Neural-network predictions (not calculations)

At the ML-r2SCAN+rVV10 level, Rh(001) on top of ε-TaN-type TaN(10−11) (remark: this method failed a lab check) shows a W_sep of 4.39 J m⁻². According to ML-r2SCAN+rVV10, Cu(111) on top of Si-terminated La₂SiO₅(010) (remark: this method failed a lab check) has a W_sep of 0.82 J m⁻². According to ML-r2SCAN+rVV10, Mg(0001) on top of NaCl(110) (remark: this method failed a lab check) has a W_sep of 0.30 J m⁻². At the ML-r2SCAN+rVV10 level, Sc(0001) on Si2N2O(110) (sinoite structure) (remark: this method failed a lab check) shows a W_sep of 2.95 J m⁻². At the ML-r2SCAN+rVV10 level, RuAl(110) on top of LaPO₄(010) (remark: this method failed a lab check) shows a W_sep of 0.69 J m⁻². According to ML-r2SCAN+rVV10, Rh(111) on top of MoC(10−11) (remark: this method failed a lab check) has a W_sep of 4.62 J m⁻². According to ML-r2SCAN+rVV10, W(110) on ZnTiO3(10−14) (ilmenite structure) (remark: this method failed a lab check) has a W_sep of 2.08 J m⁻². According to ML-r2SCAN+rVV10, RuAl(110) on top of ZrN(001) (remark: this method failed a lab check) has a W_sep of 3.06 J m⁻². According to ML-r2SCAN+rVV10, Pb(111) on top of diamond-type C(111) (remark: this method failed a lab check) has a W_sep of 0.48 J m⁻². At the ML-r2SCAN+rVV10 level, Na(110) on top of Pd₂Si(10−11) (remark: this method failed a lab check) shows a W_sep of 1.50 J m⁻². According to ML-r2SCAN+rVV10, Zn(0001) on top of Sr-terminated SrZrO₃(010) (remark: this method failed a lab check) has a W_sep of 0.82 J m⁻². According to ML-r2SCAN+rVV10, Pd(111) on N-ended Ta2N(−12−11) (ε-Fe2N structure) (remark: this method failed a lab check) has a W_sep of 3.90 J m⁻². At the ML-r2SCAN+rVV10 level, Cu₃Au(111) on top of LiCl(001) (remark: this method failed a lab check) shows a W_sep of 0.39 J m⁻². According to ML-r2SCAN+rVV10, In(101) on Pd2Si(10−11) (Fe2P structure) (remark: this method failed a lab check) has a W_sep of 1.91 J m⁻². At the ML-r2SCAN+rVV10 level, Sc(0001) on top of α-silicon nitride-type Si₃N₄(10−10) (remark: this method failed a lab check) shows a W_sep of 3.86 J m⁻². According to ML-r2SCAN+rVV10, Pb(111) on top of ThO₂(111) (remark: this method failed a lab check) has a W_sep of 0.46 J m⁻². According to ML-r2SCAN+rVV10, Cr(110) on top of HfSi(210) (remark: this method failed a lab check) has a W_sep of 3.60 J m⁻². According to ML-r2SCAN+rVV10, CuZn(110) on top of Si-terminated La₂SiO₅(010) (remark: this method failed a lab check) has a W_sep of 0.76 J m⁻². According to ML-r2SCAN+rVV10, Os(0001) on top of V₂C(110) (remark: this method failed a lab check) has a W_sep of 4.94 J m⁻². At the ML-r2SCAN+rVV10 level, AgMg(110) on top of CaTiO₃(100) (remark: this method failed a lab check) shows a W_sep of 1.14 J m⁻². At the ML-r2SCAN+rVV10 level, Al(111) on top of NbO(110) (remark: this method failed a lab check) shows a W_sep of 2.69 J m⁻². According to ML-r2SCAN+rVV10, W(110) on top of B-terminated VB₂(0001) (remark: this method failed a lab check) has a W_sep of 5.74 J m⁻². According to ML-r2SCAN+rVV10, Au(001) on NaCl(110) (rock salt structure) (remark: this method failed a lab check) has a W_sep of 0.51 J m⁻². At the ML-r2SCAN+rVV10 level, Ga(010) on MoN(10−10) (δ-MoN structure) (remark: this method failed a lab check) shows a W_sep of 1.80 J m⁻². At the ML-r2SCAN+rVV10 level, Al₃Sc(111) on top of Ti-terminated Ti₅Si₃(10−11) (remark: this method failed a lab check) shows a W_sep of 2.82 J m⁻². At the ML-r2SCAN+rVV10 level, Al(111) on top of BaO(001) (remark: this method failed a lab check) shows a W_sep of 0.94 J m⁻². At the ML-r2SCAN+rVV10 level, Cu(001) on top of LiF(110) (remark: this method failed a lab check) shows a W_sep of 0.55 J m⁻². According to ML-r2SCAN+rVV10, Cd(0001) on top of Sr-terminated SrHfO₃(010) (remark: this method failed a lab check) has a W_sep of 0.66 J m⁻². At the ML-r2SCAN+rVV10 level, Re(0001) on Sr-ended SrMoO3(001) (cubic perovskite structure) (remark: this method failed a lab check) shows a W_sep of 1.38 J m⁻². At the ML-r2SCAN+rVV10 level, Pb(001) on ThO2(111) (fluorite structure) (remark: this method failed a lab check) shows a W_sep of 0.41 J m⁻². According to ML-r2SCAN+rVV10, Sr(001) on top of Li₂O(111) (remark: this method failed a lab check) has a W_sep of 0.25 J m⁻². At the ML-r2SCAN+rVV10 level, NiAl(110) on top of PtSi(111) (remark: this method failed a lab check) shows a W_sep of 2.68 J m⁻².